Surrogate-model predictions

In0.5Ga0.5As, with In and Ga in alternate (001) planes (the real alloy is mostly random), Mn on Ga's site next to Na on Ga's site by surrogate HSE06 (remark: shallow levels aren't counted) => -1/-2 charge-state transition energy above the VBM 0.33 eV
zinc-blende GaAs [F-43m], 1NN complex of a single Ga vacancy with P occupying one Ga site by ML-HSE06 (remark: shallow levels aren't counted) => transition level above valence band (0/-1) 0.28 eV
4H-SiC [P63mc], tantalum on the carbon site paired with an extra, interstitial fluorine atom by ML-predicted HSE06 (remark: shallow levels aren't counted) => +3/+2 charge-state transition energy above the VBM 0.02 eV
HfZrO4 [Pc], single Sc atom replacing Hf with Y at a site normally held by Zr as its nearest neighbour, an ordered alloy by ML-HSE06 (remark: shallow levels aren't counted) => ε(0/-2) − E_V 1.15 eV
tungstenite (WS2) [P63/mmc], interstitial C next to interstitial Na by estimated HSE06 (remark: shallow levels aren't counted) => +2/+1 ionization level above the VBM 0.18 eV
monoclinic HfO2, 1NN complex of Si on the O sublattice with one Zr atom in place of a host Hf atom by surrogate HSE06 (remark: shallow levels aren't counted) => transition level above valence band (+6/+4) 2.04 eV
sinoite (Si2N2O), Ag_Si substitutional defect and Ga occupying one O site side by side by ML-predicted HSE06 (remark: shallow levels aren't counted) => +2/+1 level relative to the VBM 1.62 eV
α-Al2O3, complex of Ag occupying one Al site and Fe on the Al sublattice at nearest-neighbour separation by estimated HSE06 (remark: shallow levels aren't counted) => -1/-2 level, VBM-referenced 2.45 eV
monoclinic ZrO2 [P21/c], nearest-neighbour pair of Nb substituting for Zr and the Co interstitial by ML-predicted HSE06 (remark: shallow levels aren't counted) => +2/+1 charge-state transition energy above the VBM 3.5 eV
β-Ga2O3 [C2/m], Li_Ga-O_i complex by estimated HSE06 (remark: shallow levels aren't counted) => transition level above valence band (-1/-2) 2.6 eV
bulk 2H-MoS2, Sr at a site normally held by Mo adjacent to the W-on-Mo substitution by ML-predicted HSE06 (remark: shallow levels aren't counted) => location of ε(0/-1) above the valence band edge 0.33 eV
InGaZnO4 [P2/m], Cd_In-Nb_Ga complex, an ordered alloy by surrogate HSE06 (remark: shallow levels aren't counted) => +2/+1 ionization level above the VBM 0.03 eV